These calculated values have been blurred a little, so none is exact

| formula | symmetry | case | functional | remark | result |
|---|---|---|---|---|---|
| BN | P63/mmc | interstitial Cr diffusion, hexagonal, charge +1, unpaired electrons: 5 | approximate r2SCAN | - | activation energy for migration (within the (0 0 1) plane) 0.55 eV |
| SiC | - | B in interstitial configuration with charge +3, 3C | approximate r2SCAN | - | rate-limiting migration barrier (in all three dimensions) 2.98 eV |
| bixbyite Y2O3 | - | F atom at an interstitial site [-1] | approximate r2SCAN | - | migration barrier (in all three dimensions) 2.33 eV |
| cuprite Cu2O | - | diffusing Cl interstitials, q = -1 | approximate r2SCAN | The lowest form's or the saddle's largest moves, in the smaller cell and then in HSE06, add up to over 0.8 Å, so HSE06's value is less sure | migration energy (in all three dimensions) 0.09 eV |
| ZnO | - | interstitial Ge atoms [+4], wurtzite | approximate r2SCAN | In r2SCAN a form with the displaced host atom further from the guest, or the host further rearranged, lies up to 0.5 eV below the lowest compact form | diffusion barrier (within the (0 0 1) plane) 1.33 eV |
| SnO | P4/nmm | vanadium migration by the interstitial mechanism, tetragonal, charge +3 | approximate HSE06 | The search reached its limit of time before it had tried every likely hop, so a lower path is likelier than usual; r2SCAN's barrier changed by +0.93 eV from the smaller supercell to the larger, so it may not be converged in the cell's size; The lowest form's or the saddle's largest moves, in the smaller cell and then in HSE06, add up to over 0.8 Å, so HSE06's value is less sure | migration energy in the (0 0 1) plane 0.96 eV |
| GaSb | F-43m | Ta migration by the interstitial mechanism, zinc-blende, charge +2, unpaired electrons: 3 | approximate r2SCAN | The search reached its limit of time before it had tried every likely hop, so a lower path is likelier than usual; The lowest form's or the saddle's largest moves, in the smaller cell and then in HSE06, add up to over 0.8 Å, so HSE06's value is less sure | hopping barrier for long-range diffusion (in all three dimensions) 1.81 eV |
| GeO2 | P3121 | N migration by the vacancy mechanism, α-quartz, on O's site, paired with a vacancy of O, charge +1 | approximate r2SCAN | r2SCAN's barrier changed by -0.34 eV from the smaller supercell to the larger, so it may not be converged in the cell's size; In r2SCAN a form with the empty site further from the guest, or the host further rearranged, lies up to 1.4 eV below the lowest compact form; The r2SCAN search in 243 sites also met a path whose top is at only about 2.0 eV | migration barrier (in all three dimensions) 2.93 eV |
| germanium | - | +1 state of Sb(i) | approximate HSE06 | - | migration barrier (in all three dimensions) 0.78 eV |
| AlN | - | -3 state of Al-site La with an adjacent Al vacancy, wurtzite | approximate r2SCAN | - | hopping barrier for long-range diffusion (within the (0 0 1) plane) 3.49 eV |
| hexagonal La2O3 | - | Ga_i [+1] | approximate r2SCAN | - | migration barrier (within the (0 0 1) plane) 1.71 eV |
| LiTaO3 | R3c | He(i) carrying total charge 0, rhombohedral | approximate HSE06 | - | migration enthalpy (in all three dimensions) 0.93 eV |